# Predictions of a model fitted to DFT for materials that may not exist (not simulated directly)

compound  space group  case  theory  remark  (0/-) thermodynamic transition level above the valence band edge [eV]
monoclinic AgAl2O4  P21/m  La_{Ag}  ML-HSE06 hybrid DFT  further charges may be stable  1.82